# Approximate values from a learned model (not first-principles results)

When Mg2Si(111) on top of TlErS2(0001) is calculated with ML-r2SCAN+rVV10 (remark: this method failed a lab check), the W_sep is 0.37 J/m².